# Learned estimates of DFT results (not calculations)

1. Ru3Pd13Sb16 (P2/m), (102) surface: an ML model of the study of adsorption in HSE06+D4 (starting from r²SCAN's structures) ΔE_H* (HSE06+D4) -0.39 eV
2. tetragonal ordered Hf0.5Zr0.5N(001) surface (P4/mmm, tetragonal): ML-RPBE nitrogen adsorption energy calculated with the RPBE functional 0.42 eV
3. rhombohedral Y2ScAl6Si4 (R-3m, rhombohedral): ML-DFT-r2SCAN free-carrier plasma frequency 4.21 eV
4. Si(110)/YGa2 interface, with segregated B: ML-r²SCAN with HSE06 band edges (remark: this method failed a lab check) n-type Schottky barrier 0.48 eV
5. AuPd on a-HfO2: ML-DFT-r2SCAN (remark: a learned potential made the glass; this method failed a lab check) effective work function (EWF) 5.02 eV
6. a-ITZO (Sn:In:Zn = 77:14:9): ML-r²SCAN+rVV10 (remark: a learned potential made the glass) modulus of elasticity in tension 124 GPa
7. Sc3Ag8Pt8Au9 (Pm): ML-DFT-r2SCAN E_form -0.39 eV per atom
8. AlGaAs2(001)/Nb3Rh interface: ML-DFT-r2SCAN interface energy per unit area 0.70 J m-2